YScSe3 (space group Cmcm), Se monovacancy by ML-DD-RSH-CAM (remark: further charges may be stable) => (+/0) level relative to the valence band maximum 1.00 eV
Pu3BiK4S8 (space group R-3m), (01-15) facet, from the bulk band edges by ML-r2SCAN => ionisation energy 3.77 eV
Ti3AlC2 on CdTe(110) by ML-r2SCAN => γ_int -0.55 J m-2
Rh4GeIn3 (space group P21/m), neutral Ge monovacancy, Ge-rich growth conditions by ML-r2SCAN => energy of formation 2.52 eV
RbLuSe2(11-20) [R-3m]/Si(110) [Fd-3m] junction, coincidence cell 2 by ML-r2SCAN+rVV10 with HSE06 band edges => VBO (RbLuSe2 relative to Si) -1.28 eV
Au2CaO4 (space group I41/a), substitutional C on the O site by ML-HSE06 (remark: further charges may be stable) => (0/-) level relative to the valence band maximum 2.57 eV
radium sulphide (space group Cmcm), substitutional K on the Ra site by an ML model of the study of a defect (r2SCAN, against HSE06's band edges, with one trapped carrier's self-interaction removed) (remark: further charges may be stable) => ΔHf of the defect at EF = E_VBM + Eg/2 in its most favorable growth limit -0.27 eV
dicesium telluride (space group P42/mnm), (1 0 0) facet by ML-r2SCAN+rVV10 => E_surf 0.21 J m-2
AlGaZnSiN4 (space group Pc) by ML-r2SCAN+rVV10 => electron effective mass 0.30 m_0
OsMg2EuH8 (space group P-3m1) by ML-r2SCAN => electron effective mass 0.69 m_0
KPrS2(10-14) [R-3m]/CoAl2O4(100) [Fd-3m] by ML-r2SCAN+rVV10 (remark: this method failed a lab check) => work of separation 1.37 J m-2
Au2Ir2Zr3C2 (space group P-3m1) by ML-r2SCAN => ΔHf -0.65 eV atom⁻¹